- interface of KNb0.75Sb0.25O3 with SrSn0.5Ti0.5O3, (001) orientation, at the in-plane lattice constant of BaTiO3: an ML model of a dielectric-dependent hybrid + spin-orbit coupling (remark: this method failed a lab check) Ec(SrSn0.5Ti0.5O3) - Ec(KNb0.75Sb0.25O3) 1.89 eV
- Sr0.5Pb0.5SnO3/BaSnO3 on BaZrO3(001): an ML model of a dielectric-dependent hybrid + spin-orbit coupling (remark: this method failed a lab check) Ec(BaSnO3) - Ec(Sr0.5Pb0.5SnO3) -0.91 eV
- interface of Ba0.5Pb0.5Ti0.75Ge0.25O3 with PbTiO3, (001) orientation, at the in-plane lattice constant of KSbO3: an ML model of a dielectric-dependent hybrid + spin-orbit coupling (remark: this method failed a lab check) Ec(PbTiO3) - Ec(Ba0.5Pb0.5Ti0.75Ge0.25O3) 0.04 eV
- KTa0.25Sb0.75O3/NaSbO3 on Na0.5Ag0.5NbO3(001): an ML model of a dielectric-dependent hybrid + spin-orbit coupling (remark: this method failed a lab check) Ec(NaSbO3) - Ec(KTa0.25Sb0.75O3) -0.46 eV